# Machine-learning estimates

We ran ML-r2SCAN on largely disordered AlCu on amorphous HfO2 with 2 O/nm² between them (remark: a learned potential made the glass; this method failed a lab check) and found that its eWF is 3.7 eV.

When La3Cd on amorphous SiO2 is calculated with ML-r2SCAN (remark: a learned potential made the glass; this method failed a lab check), the eWF is 3.2 eV.

We ran ML-r2SCAN on crystalline Ti3AlC4 on an a-HfSiO4 substrate, with 4.5 interfacial O atoms per nm² (remark: a learned potential made the glass; this method failed a lab check) and found that its eWF is 3.9 eV.

We ran ML-r2SCAN on Pt3In on amorphous HfSiO4 (remark: a learned potential made the glass; this method failed a lab check) and found that its eWF is 4.9 eV.

When LaTi on an a-HfO2 substrate is calculated with ML-r2SCAN (remark: a learned potential made the glass; this method failed a lab check), the eWF is 3.3 eV.

When IrMo on an a-Al2O3 substrate, with 4.5 interfacial O atoms per nm² is calculated with ML-r2SCAN (remark: a learned potential made the glass; this method failed a lab check), the eWF is 5.1 eV.

When MoSi on an a-Al2O3 substrate, with 2 interfacial O atoms per nm² is calculated with ML-r2SCAN (remark: a learned potential made the glass; this method failed a lab check), the eWF is 4.5 eV.

We ran ML-r2SCAN on largely disordered HfNi on an a-ZrO2 substrate (remark: a learned potential made the glass; this method failed a lab check) and found that its eWF is 3.6 eV.

When PbMg on an a-SiO2 substrate is calculated with ML-r2SCAN (remark: a learned potential made the glass; this method failed a lab check), the eWF is 3.6 eV.

When Cr3Ir on amorphous ZrO2 is calculated with ML-r2SCAN (remark: a learned potential made the glass; this method failed a lab check), the eWF is 4.2 eV.

When crystalline Hf3BaN4 on an a-ZrO2 substrate is calculated with ML-r2SCAN (remark: a learned potential made the glass; this method failed a lab check), the eWF is 3.5 eV.

We ran ML-r2SCAN on CrTi on amorphous Al2O3 with 7 O/nm² between them (remark: a learned potential made the glass; this method failed a lab check) and found that its eWF is 3.9 eV.

We ran ML-r2SCAN on HfCr on amorphous HfSiO4 (remark: a learned potential made the glass; this method failed a lab check) and found that its eWF is 3.9 eV.

When crystalline ReTi on amorphous HfO2 is calculated with ML-r2SCAN (remark: a learned potential made the glass; this method failed a lab check), the eWF is 4.0 eV.

We ran ML-r2SCAN on crystalline Ru3Rh on an a-ZrO2 substrate, with 4.5 interfacial O atoms per nm² (remark: a learned potential made the glass; this method failed a lab check) and found that its eWF is 5.1 eV.

We ran ML-r2SCAN on largely disordered PtZr on an a-Al2O3 substrate, with 7 interfacial O atoms per nm² (remark: a learned potential made the glass; this method failed a lab check) and found that its eWF is 4.1 eV.

When largely disordered La3Zr on an a-ZrO2 substrate is calculated with ML-r2SCAN (remark: a learned potential made the glass; this method failed a lab check), the eWF is 3.5 eV.

When largely disordered Al3Zr on amorphous HfO2 is calculated with ML-r2SCAN (remark: a learned potential made the glass; this method failed a lab check), the eWF is 3.5 eV.

We ran ML-r2SCAN on As3Ta on amorphous ZrO2 (remark: a learned potential made the glass; this method failed a lab check) and found that its eWF is 4.5 eV.

When Ta3La on an a-ZrO2 substrate, with 7 interfacial O atoms per nm² is calculated with ML-r2SCAN (remark: a learned potential made the glass; this method failed a lab check), the eWF is 3.5 eV.

We ran ML-r2SCAN on Ta3Si on an a-SiO2 substrate (remark: a learned potential made the glass; this method failed a lab check) and found that its eWF is 4.1 eV.

We ran ML-r2SCAN on crystalline Zn3VC4 on amorphous Al2O3 with 7 O/nm² between them (remark: a learned potential made the glass; this method failed a lab check) and found that its eWF is 4.7 eV.

We ran ML-r2SCAN on Bi3Ru on an a-ZrO2 substrate (remark: a learned potential made the glass; this method failed a lab check) and found that its eWF is 4.3 eV.

We ran ML-r2SCAN on WZr on an a-HfO2 substrate, with 7 interfacial O atoms per nm² (remark: a learned potential made the glass; this method failed a lab check) and found that its eWF is 3.6 eV.

When largely disordered Be on an a-SiO2 substrate is calculated with ML-r2SCAN (remark: a learned potential made the glass; this method failed a lab check), the eWF is 4.0 eV.

We ran ML-r2SCAN on crystalline W3Tc on amorphous Al2O3 with 4.5 O/nm² between them (remark: a learned potential made the glass; this method failed a lab check) and found that its eWF is 4.6 eV.

When Mo3Ta on an a-HfO2 substrate is calculated with ML-r2SCAN (remark: a learned potential made the glass; this method failed a lab check), the eWF is 3.8 eV.

We ran ML-r2SCAN on Ru3Fe on an a-HfO2 substrate, with 4.5 interfacial O atoms per nm² (remark: a learned potential made the glass; this method failed a lab check) and found that its eWF is 4.9 eV.

We ran ML-r2SCAN on Nb3V on an a-Al2O3 substrate (remark: a learned potential made the glass; this method failed a lab check) and found that its eWF is 3.8 eV.

When VRh on an a-HfSiO4 substrate, with 7 interfacial O atoms per nm² is calculated with ML-r2SCAN (remark: a learned potential made the glass; this method failed a lab check), the eWF is 5.3 eV.

When Zn3Pt on amorphous ZrO2 is calculated with ML-r2SCAN (remark: a learned potential made the glass; this method failed a lab check), the eWF is 3.9 eV.

When crystalline Ta3Zn on an a-ZrO2 substrate is calculated with ML-r2SCAN (remark: a learned potential made the glass; this method failed a lab check), the eWF is 3.7 eV.